# Properties predicted by machine learning (not first-principles results)

Within ML-r2SCAN+rVV10, C15H18O2 (space group P-1) is found to have a hole mass of 10 m_e.

Within ML-HSE06 with spin-orbit coupling where it matters, averaged at 300 K, over all directions, Ba6Ca3As2N4 (space group No. 1) is found to have a mean hole mass in HSE06 of 0.9 mₑ.

Within ML-r2SCAN+U, PbCu(SeO3)2 (space group No. 62) is found to have a hole mass of 5 m_e.

Within ML-r2SCAN+rVV10, Ba2OS (space group No. 123) is found to have a hole mass of 0.9 m_e.

the lithium thallium calcium fluoride LiTlCaF6 (space group No. 149) was studied in ML-r2SCAN meta-GGA, where its hole mass equals 8 m_e.

RbBaGa3Sb2F20 (space group No. 57) was studied in ML-r2SCAN+rVV10, where its hole mass equals 17 m_e.

Mg5V3O8 (space group R-3m) was studied in ML-r2SCAN+U+rVV10, where its hole mass equals 7 m_e.

the cesium magnesium fluoride Cs2MgF4 (space group No. 139) was studied in ML-r2SCAN meta-GGA, where its hole mass equals 7 m_e.

the strontium aluminum arsenide Sr3Al2As4 (space group No. 15) was studied in ML-HSE06 with spin-orbit coupling where it matters, averaged at 300 K, over all directions, where its mean hole mass in HSE06 equals 0.4 mₑ.

Within ML-r2SCAN+U, Rb14Cr7Cd8Pt3O34 (space group P-1) is found to have a hole mass of 17 m_e.

Ca2Ga3Si3O13 (space group P21/m) was studied in ML-r2SCAN meta-GGA, where its hole mass equals 6 m_e.

Cs2K2AsF8 (space group P1) was studied in ML-r2SCAN meta-GGA, where its hole mass equals 22 m_e.

Within ML-HSE06 with spin-orbit coupling where it matters, averaged at 300 K, over all directions, ZnAlAsSe (space group No. 31) is found to have a mean hole mass in HSE06 of 0.5 mₑ.

the strontium palladium ruthenium oxide Sr3PdRuO6 (space group No. 15) was studied in ML-r2SCAN meta-GGA, where its hole mass equals 5 m_e.

Within ML-HSE06 with spin-orbit coupling where it matters, averaged at 300 K, over all directions, BaY2SnSe6 (space group C2/m) (carriers: holes) is found to have a mean hole mass in HSE06 of 0.7 mₑ.

Within ML-r2SCAN meta-GGA, Cs3K3WN4 (space group P63mc) is found to have a hole mass of 5 m_e.

the vanadium oxide V2O5 (space group No. 76) was studied in ML-r2SCAN meta-GGA, where its hole mass equals 4 m_e.

C7H10AgN3O3 (space group No. 2) was studied in ML-r2SCAN+rVV10, where its hole mass equals 7 m_e.

AgB2PO6 (space group No. 15) was studied in ML-r2SCAN+rVV10, where its hole mass equals 9 m_e.

Within ML-r2SCAN+rVV10, averaged at 300 K, B2 LiCl is found to have a mean hole mass of 1.2 mₑ.

Al2SiAsH14C14O6 (space group No. 17) was studied in ML-r2SCAN+rVV10, where its hole mass equals 8 m_e.

C5H10N2S5 (space group No. 2) was studied in ML-r2SCAN+rVV10, where its hole mass equals 6 m_e.

In(SO4)(OH) (space group No. 60) was studied in ML-r2SCAN+U, where its hole mass equals 5 m_e.

Within ML-r2SCAN+rVV10, Sn2(SO4)F2·H2O (space group No. 14) is found to have a hole mass of 2.7 m_e.

the potassium barium chloride KBaCl3 (space group No. 2) was studied in ML-r2SCAN+rVV10, where its hole mass equals 6 m_e.

the potassium thallium gallium sulfide KTlGa2S4 (space group No. 15) (carriers: both) was studied in ML-HSE06 with spin-orbit coupling where it matters, averaged at 300 K, where its mean hole mass in HSE06 equals 1.2 mₑ.

Ca(CrO)2(PO4)2·4H2O (space group No. 1) was studied in ML-r2SCAN+U, where its hole mass equals 10 m_e.

Within ML-r2SCAN+rVV10, H28C18N20O7 (space group No. 80) is found to have a hole mass of 13 m_e.

Within ML-r2SCAN meta-GGA, the terbium yttrium oxide TbYO3 (space group No. 185) is found to have a hole mass of 2.8 m_e.

ordered Rb0.5Li0.5SbS2 (space group No. 5) was studied in ML-r2SCAN meta-GGA, where its hole mass equals 1.1 m_e.

Within ML-r2SCAN meta-GGA, LiZnTeNO6 (space group No. 60) is found to have a hole mass of 3 m_e.

Within ML-r2SCAN+rVV10, CdZnSiSe4 (space group No. 82) is found to have a hole mass of 1.0 m_e.